Estimates for ideal, clean interfaces

Formula; Method; Work of separation [J/m²]
fcc Al (111) on top of C40 TaGe2 (0001); surrogate r²SCAN+rVV10; 2.84
trigonal Ag2F (10-10) on top of L12 ThRh3 (100); surrogate r²SCAN+rVV10; 2.54
hexagonal TaS2 (0001) on top of tetragonal Co2B (110); surrogate r²SCAN+rVV10; 2.24
tetragonal Ba3In2O6 (001) on top of tetragonal PbTiO3 (210); surrogate r²SCAN+rVV10; 1.55
hexagonal WSe2 (0001) on top of cubic AgCl (100); surrogate r²SCAN+rVV10; 0.43
P21/c Pd7Se2(001) on Pmmn CuTe(001); surrogate r²SCAN+rVV10; 1.02
SiO2 (001) (P41212) on top of cubic BAs (110); surrogate r²SCAN+rVV10; 1.47
I-42d CuGaS2(110) on R-3m RbSmO2(10-14); surrogate r²SCAN+rVV10; 0.77